All values below are estimates from a machine-learned model of what the named method would give, not calculations or measurements. Some random noise has been added.

For a defect pair in diamond with Pd at an interstitial site next to a single Pd atom replacing C, the estimated HSE06 binding energy (energy released when two neutral defects form a neutral pair) is 4.3 eV.
The value we adopt for the estimated HSE06 binding energy (cost of moving the two defects far apart, all species neutral) of interstitial vanadium paired with one Au atom in an interstitial position at nearest-neighbour distance in GaP is about 1.4 eV.
For the pair binding energy of one Ag atom in an interstitial position and an interstitial Co atom in adjacent positions in the HfO2 (P21/c) lattice (remark: all defects neutral), estimated HSE06 yields 0.4 eV.
Method: estimated HSE06; property: neutral-pair binding energy (positive when the pair is more stable than its separate neutral parts); structure: Si on the O sublattice next to one Cr atom in place of a host Cu atom in Cu2O (Pn-3m); value: 1.86 eV.
Checked the estimated HSE06 neutral-pair binding energy (positive when the pair is more stable than its separate neutral parts) for a single Mo interstitial and one Bi atom in place of a host O atom side by side in BeO (P63mc) and got 5.0 eV.
Evaluating the pair dissociation energy (energy needed to split the neutral pair into isolated neutral defects) for the first-neighbour pair formed by Fe at an interstitial site and an interstitial Pt atom in ZrO2 with estimated HSE06 gives 0.64 eV.
